Calculated results with some random noise added

Task: estimate the approximate HSE06 result for P on the S sublattice adjacent to N at a site normally held by S in molybdenite (MoS2) [P63/mmc].
Answer: energy released by the reaction N_S(0) + P_S(-1) + h⁺ → N_S–P_S(0) 0.45 eV

Task: estimate the approximate HSE06 result for a missing Zn atom paired with a H interstitial in crystalline InGaZnO4, with Ga and Zn ordered in rows (remark: the host may rearrange around v_Zn–H_i(+2); a lower state of v_Zn–H_i(+2) may be missing; the host may rearrange around v_Zn(+1); a lower state of v_Zn(+1) may be missing).
Answer: binding energy (positive if they attract) (v_Zn(+1) + H_i(+1) → v_Zn–H_i(+2)) 0.31 eV

Task: estimate the approximate HSE06 result for the first-neighbour pair formed by In occupying one Si site and Au occupying one Si site in silicon.
Answer: charge-conserving binding energy for Au_Si(+1) + In_Si(-1) → Au_Si–In_Si(0) 1.43 eV

Q: What does approximate HSE06 give for a complex of a vacant Al site and a vacancy on the O site in α-Al2O3 (remark: v_Al can rearrange into a lower defect)?
A: The fixed-charge binding energy for v_Al(-2) + v_O(+2) → v_Al–v_O(0) is 2.77 eV.

Q: What does approximate HSE06 give for a V_Te vacancy beside arsenic on the tellurium site in cubic CdTe?
A: The energy gain upon As_Te(-1) + v_Te(+2) → As_Te–v_Te(+1) is 0.72 eV.

Q: What does approximate HSE06 give for Mo replacing an In atom next to Sn replacing an In atom in bixbyite In2O3?
A: The binding energy (positive if they attract) (Fermi level at the host's own trapped hole's level) is -1.5 eV.

Q: What does approximate HSE06 give for the nearest-neighbour pair of substitutional P on the Si site and P at a site normally held by Si in HfSiO4 [I41/amd]?
A: The binding energy (positive if they attract) (P_Si(+1) + P_Si(+1) → P_Si–P_Si(+2)) is -0.37 eV.

Task: estimate the approximate HSE06 result for one F atom in place of a host O atom and one N atom in place of a host O atom side by side in hexagonal La2O3.
Answer: binding energy (positive if they attract) (F_O(-1) + N_O(-1) → F_O–N_O(-2)) -0.31 eV